At the ML-DFT (r2SCAN) level, PbCd$_{2}$GeO$_{6}$ (R3) shows a c-axis hole effective mass of 4.2 m_0.

At the ML-DFT (r2SCAN) level, Ni$_{2}$BN$_{2}$Br (Pnma) shows a c-axis hole effective mass of 2.58 m_0.

At the ML-r²SCAN+rVV10 level, BaSn$_{4}$Te$_{5}$ (I4/mmm) shows a c-axis hole effective mass of 0.53 m_0.

At the ML-r²SCAN+rVV10 level, SrScAgS$_{3}$ (C2/m) shows a c-axis hole effective mass of 0.60 m_0.

At the ML-r²SCAN+U level, AsCoSbO$_{6}$ (P4$_{2}$nm) shows a c-axis hole effective mass of 19.2 m_0.

According to ML-r²SCAN+rVV10, Fr2Tl3Hg15Ge2Cl39 (I4cm) has a c-axis hole effective mass of 7.5 m_0.

At the ML-r²SCAN+U level, CsB$_{5}$O$_{8}$ (P2$_{1}$/c) shows a c-axis hole effective mass of 8.2 m_0.

At the ML-DFT (r2SCAN) level, NaTlUO$_{4}$ (I4mm) shows a c-axis hole effective mass of 1.64 m_0.

According to ML-r²SCAN+rVV10, Na$_{3}$Li$_{3}$Pa$_{4}$IrS$_{13}$ (P1) has a c-axis hole effective mass of 8.0 m_0.

At the ML-DFT (r2SCAN) level, LuSnAsO$_{6}$ (P$\bar{3}$1c) shows a c-axis hole effective mass of 2.76 m_0.

At the ML-DFT (r2SCAN) level, BAl$_{3}$N$_{4}$ (Cm) shows a c-axis hole effective mass of 1.89 m_0.

At the ML-DFT (r2SCAN) level, Al$_{2}$Si$_{2}$O$_{7}$ (Fdd2) shows a c-axis hole effective mass of 5.1 m_0.

At the ML-r²SCAN+rVV10 level, Cs2NbIrS7Br8 (Pmm2) shows a c-axis hole effective mass of 5.5 m_0.

According to ML-DFT (r2SCAN), CuAuGa$_{2}$Se$_{4}$ (I$\bar{4}$) has a c-axis hole effective mass of 0.47 m_0.

At the ML-r²SCAN+U level, GaVO3 (Pnma) shows a c-axis hole effective mass of 5.6 m_0.

According to ML-DFT (r2SCAN), HfH$_{2}$TeO$_{6}$ (P1) has a c-axis hole effective mass of 2.95 m_0.

According to ML-r²SCAN+rVV10, SrTlLiTe$_{3}$ (Pmmm) has a c-axis hole effective mass of 1.19 m_0.

According to ML-DFT (r2SCAN), Sr$_{3}$LiAl$_{2}$Si$_{2}$N$_{7}$ (P$\bar{1}$) has a c-axis hole effective mass of 1.57 m_0.

According to ML-r²SCAN+rVV10, Cs3KAl6Ag2Cl24 (P2/c) has a c-axis hole effective mass of 12.6 m_0.

According to ML-DFT (r2SCAN), Sr$_{2}$ZnHfSe$_{5}$ (Cmc2$_{1}$) has a c-axis hole effective mass of 0.79 m_0.

At the ML-DFT (r2SCAN) level, Cs2RhI2F4 (I4/mmm) shows a c-axis hole effective mass of 2.16 m_0.

According to ML-DFT (r2SCAN), Cs2Cr3Te4 (Fmm2) has a c-axis hole effective mass of 9.0 m_0.

According to ML-r²SCAN+rVV10, C$_{18}$H$_{28}$N$_{2}$O$_{2}$ (P$\bar{1}$) has a c-axis hole effective mass of 5.5 m_0.

At the ML-DFT (r2SCAN) level, Si7GeC4N4 (P63) shows a c-axis hole effective mass of 1.72 m_0.

According to ML-r²SCAN+rVV10, (N$_{2}$H$_{6}$)(HGeO$_{3}$F)$_{2}$ (C2/c) has a c-axis hole effective mass of 4.9 m_0.

At the ML-DFT (r2SCAN) level, SrZn$_{2}$(AsO$_{4}$)$_{2}$ (R$\bar{3}$) shows a c-axis hole effective mass of 5.2 m_0.

At the ML-DFT (r2SCAN) level, TlAgCr$_{2}$O$_{8}$ (I$\bar{4}$m2) shows a c-axis hole effective mass of 5.3 m_0.

At the ML-DFT (r2SCAN) level, Cs$_{3}$InZn$_{8}$ (I$\bar{4}$m2) shows a c-axis hole effective mass of 1.71 m_0.

At the ML-r²SCAN+rVV10 level, Sr$_{2}$S(SH)$_{2}$ (P$\bar{3}$m1) shows a c-axis hole effective mass of 2.45 m_0.

At the ML-DFT (r2SCAN) level, Cd2SnSiSb4 (No. 82) shows a c-axis hole effective mass of 0.239 m_0.

According to ML-DFT (r2SCAN), Li2Fe2SeS3 (P3m1) has a c-axis hole effective mass of 7.1 m_0.

At the ML-r²SCAN+U level, Fe$_{3}$O$_{2}$H$_{4}$ (C2/m) shows a c-axis hole effective mass of 7.5 m_0.